Compound, Symmetry, Theory, SOC-corrected r2SCAN band gap [eV]
Ba3Te4S5O9, R-3m, ML-r2SCAN + SOC, 1.68
MgSnAs2, I-42d, ML-r2SCAN + SOC, 0.94
Ba2YScZr2O9, Cmmm, ML-r2SCAN + SOC, 3.58
KZnCoH6, F-43m, ML-r2SCAN + SOC, 2.32